Estimated by a model fitted to DFT

| crystal | case | theory | remark | (-3/-5) level measured from the valence band maximum [eV] |
|---|---|---|---|---|
| monoclinic HfO2 | nearest-neighbor pair of interstitial C and Ag at a Hf site | surrogate HSE06 | shallow levels aren't counted | 4.49 |